# Properties predicted by machine learning for known or invented materials

Zn4Ag3Cu2 (C2/m, no. 12) / ML-r²SCAN / imaginary part of the dielectric constant due to interband transitions at 1.25 eV 8.7
Y3CrTe4 (P-4, no. 81) / ML-r2SCAN+rVV10 / imaginary part of the dielectric constant due to interband transitions at 1.25 eV 6.1